Neural-network predictions for possibly hypothetical materials:

Task: estimate the ML-r2SCAN+rVV10 result for the barium zirconium selenide Ba2ZrSe4 [I4/mmm].
Answer: average linear thermal expansion coefficient at room temperature 13.1 ×10⁻⁶ K⁻¹

Q: What does ML-r2SCAN, quasi-harmonic to first order give for Au3Ga2Sn intermetallic [Pmma]?
A: The α_V/3 at room temperature (r2SCAN) is 17.7 ×10⁻⁶ K⁻¹.

Task: estimate the ML-r²SCAN result for the manganese iron germanide Mn3FeGe3 [P2].
Answer: average linear thermal expansion coefficient at room temperature 18.4 ×10⁻⁶ K⁻¹

Task: estimate the ML-r²SCAN result for the barium silver carbide BaAgC [P63/mmc].
Answer: average linear thermal expansion coefficient at room temperature 15.4 ×10⁻⁶ K⁻¹

Q: What does ML-r2SCAN, quasi-harmonic to first order give for the magnesium zinc cadmium telluride Mg6Zn4Cd5Te15 [P42/mmc]?
A: The α_V/3 at room temperature (r2SCAN) is 6.1 ×10⁻⁶ K⁻¹.

Q: What does ML-r2SCAN, quasi-harmonic to first order give for Ti3S4O2 [P2/m]?
A: The α_V/3 at room temperature (r2SCAN) is 15.8 ×10⁻⁶ K⁻¹.

Q: What does ML-r2SCAN, quasi-harmonic to first order give for MgCu2Zn intermetallic [P3112]?
A: The α_V/3 at room temperature (r2SCAN) is 19.2 ×10⁻⁶ K⁻¹.

Task: estimate the ML-r2SCAN, quasi-harmonic to first order result for Hf2CoPt9 [I4mm].
Answer: α_V/3 at room temperature (r2SCAN) 8.6 ×10⁻⁶ K⁻¹

Q: What does ML-r2SCAN, quasi-harmonic to first order give for the actinium yttrium niobium oxide AcYNb2O8 [P-1]?
A: The α_V/3 at room temperature (r2SCAN) is 8.2 ×10⁻⁶ K⁻¹.

Q: What does ML-r2SCAN, quasi-harmonic to first order give for the yttrium gold telluride Y5AuTe2 [Pbam]?
A: The α_V/3 at room temperature (r2SCAN) is 12.3 ×10⁻⁶ K⁻¹.

Task: estimate the ML-r2SCAN, quasi-harmonic to first order result for AlInMg2Zr2La2 [P-4m2].
Answer: α_V/3 at room temperature (r2SCAN) 11.5 ×10⁻⁶ K⁻¹

Task: estimate the ML-r2SCAN+rVV10 result for In3GaSbAs3 [P4/mbm].
Answer: average linear thermal expansion coefficient at room temperature 6.3 ×10⁻⁶ K⁻¹